Output of a DFT surrogate for possibly hypothetical materials:

With ML-r²SCAN with HSE06's shift, we obtain for melt-quenched amorphous SiO2-P2O5-Al2O3-TiO2 (molar ratio 47.8:23.2:21.7:7.2) (remark: a learned potential made the glass; this method failed a lab check) a predicted Tauc gap of 4.75 eV. With ML-r2SCAN meta-GGA, we obtain for TlYHgS3(010) surface [Cmcm, orthorhombic] an E_vac − E_VBM of 5.00 eV. Calculations on the junction between β-In0.5Ga1.5O3 and β-Ga2O3 on β-Al0.5In0.5GaO3(010) with an ML model of a dielectric-dependent hybrid + SOC (remark: this method failed a lab check) yield a VBO (β-In0.5Ga1.5O3 − β-Ga2O3) of -0.03 eV. Calculations on the junction between Ge0.90625Sn0.09375 and AlAs0.6875P0.3125 on In0.0625Ga0.9375As(001) with ML-HSE06 + SOC (remark: this method failed a lab check) yield a VBO (Ge0.90625Sn0.09375 − AlAs0.6875P0.3125) of 1.47 eV. Calculations on tellurium vacancy diffusion in Co2Ni3Te [P63/m, hexagonal] (path: the easiest) with ML-r²SCAN on a learned potential's paths yield a migration energy barrier of 1.22 eV. Calculations on Ce7ZrO16 [P1] with ML-r2SCAN meta-GGA yield a static dielectric constant κ of 30.1. Calculations on lead copper vanadate hydroxide [Pnma, orthorhombic] with ML-r²SCAN+U yield a B0 of 77 GPa. With ML-r2SCAN meta-GGA, we obtain for Mg3Ti6Zn3Si5B8(241) surface [Cmmm, orthorhombic] a γ_surf of 1.79 J/m^2. With ML-HSE06 hybrid DFT, we obtain for BaLaAuSSe2 [Cmcm, orthorhombic] an ε∞ of 6.58. Calculations on a neutral germanium vacancy defect (VGe) in ZnGeC [R-3m, rhombohedral] (Ge-rich conditions) with ML-r2SCAN meta-GGA yield a defect formation energy of 1.26 eV. With ML-r2SCAN meta-GGA, we obtain for MnMg14Bi [P4/mmm, tetragonal] a plasma energy ħω_p of 4.77 eV. With ML-r²SCAN+rVV10 with HSE06 band edges, we obtain for orthorhombic HfGeTe4(010) covered by tetragonal ditantalum boride (001) (remark: this method failed a lab check) an electron injection barrier of 0.27 eV.